Estimates, from a fitted model

# ML-estimated Debye temperature Θ_D [K]; ML-estimated volume per atom [Å³]; ML-estimated shear modulus μ [GPa]
GdOBiSe<sub>2</sub> 200, 23, 29
Ge<sub>3</sub>Bi<sub>1.9</sub>In<sub>0.1</sub>O<sub>9</sub> 320, 14.6, 34
MnPt2 300, 14.7, 90
Cr<sub>6</sub>CoSn<sub>4</sub> 350, 16.1, 59
LaOs4Ga12 310, 17.1, 64
Ho<sub>2</sub>AlS<sub>2</sub> 300, 21, 46
As<sub>3</sub>Ni<sub>8</sub> 340, 11.9, 53
Gd<sub>4</sub>Na<sub>6</sub>V 160, 34, 7.9
BaMgCu<sub>2</sub>Te<sub>2</sub>S<sub>2</sub> 240, 24, 23
Ba0.67Sr0.33Co1.9As2 290, 19.6, 42
B<sub>36</sub>CEu<sub>3</sub>Ge<sub>9</sub> 690, 10.7, 120
Y<sub>2</sub>Co<sub>2</sub>Al 320, 18.9, 37
VPd 400, 14.1, 90
YbInPd 190, 22, 26
TaNbBe<sub>4</sub> 550, 11.4, 130
K2Mn2BSb3 180, 28, 14